CuW2O6 (P-1)
functional: ML-r2SCAN
longitudinal sound speed: 4.9 km/s

ZnGa2Sb2 (P63/mmc)
functional: ML-r2SCAN
longitudinal sound speed: 3.9 km/s

monoclinic HfPb(AsO4)2 (C2/m, no. 12)
functional: ML-r2SCAN
longitudinal sound speed: 4.3 km/s

orthorhombic LaRhGa2 (Cmmm, no. 65)
functional: ML-r2SCAN
longitudinal sound speed: 4.3 km/s